Task: estimate the ML-RPBE result for Ag2BGaTe4 (110) (space group I-4).
Answer: adsorption energy of S by RPBE 0.02 eV

Q: What does ML-RPBE give for Ti3Cu2SnGa6 (113) (space group P4/mmm)?
A: The adsorption energy of H by RPBE is -0.22 eV.

Task: estimate the ML-RPBE result for Y5P7 (001) (space group C2/m).
Answer: adsorption energy of H by RPBE -0.07 eV

Q: What does an ML model of the study of adsorption in HSE06 (starting from r2SCAN's structures) give for the (001) surface of PrRh2Si2 (space group I4/mmm)?
A: The adsorption energy of CO by HSE06 is -1.20 eV.